Machine-learning estimates, not calculations

estimated r2SCAN+rVV10 run on fcc Ni (111) on tetragonal Zr₂Ni (101) finished: W_sep = 4.25 J/m²
estimated r2SCAN+rVV10 run on tetragonal TmOI (001) on orthorhombic BaSiN₂ (010) finished: W_sep = 0.42 J/m²